Estimates, from a fitted model

compound | ML-estimated linear thermal expansion coefficient [×10⁻⁶ K⁻¹]
F (fluorine): 44.1
CaCu$_3$Ti$_{3.9}$Fe$_{0.1}$O$_{12}$: 9.5
La$_2$C$_{2.916}$Se$_{0.03}$: 10.2
KSrBr3: 34.1
Dy$_{0.95}$Sm$_{0.05}$VO$_4$: 4.6
HgTe2H2O8 (P21/c): 15.7
CaHfO$_{0.16}$Se$_{2.84}$: 12.4
Sr$_2$LaNbO$_6$: 9.1
Ba$_3$O$_4$: 16.0
AlVO4: 6.9
Sc$_2$NO: 9.7
Ti$_4$(O$_2$S)$_3$: 9.5
BaCS3: 23.8
Hf$_{0.75}$Zr$_{0.25}$TiCl$_{6.5}$ (Pm$\bar{3}$m): 14.0
Eu2TeO6: 7.8
Cl$_6$NaScSr: 22.2
Cd2O5: 13.4
ScAs$_3$O$_9$: 7.5
Ca$_4$FeB$_3$O$_{10}$: 9.6
Co0.91Zn0.09O: 12.7
ErMo$_2$BiO$_9$: 8.3
Ti0.25P0.75 (Cmce): 10.4
PbSc₃N: 11.2
AlTa$_2$Ag: 8.5